Predictions of a model fitted to DFT for known or invented materials (not first-principles results).

Within ML-HSE06, PrTeCl (P4/nmm) is found to have an ion-clamped dielectric constant of 7.6.